Machine-learning estimates, not calculations

estimated r²SCAN+rVV10 predicts that the Tl(0001)/RhSi(110) interface (remark: this method has passed no lab check, and failed one on pairs that react) has a work of separation of 1.39 J/m².
estimated r²SCAN+rVV10 predicts that Ti3Al(0001) (P63/mmc) on a Fe(110) (Im-3m) substrate has a work of separation of 4.92 J/m².
estimated r²SCAN+rVV10 predicts that P-31c Ti6O(10-10) on P63mc Ru7B3(10-10) has a work of separation of 5.74 J/m².
estimated r²SCAN+rVV10 predicts that Sc2C(0001) (P-3m1) on a LiTl(111) (Pm-3m) substrate has a work of separation of 1.96 J/m².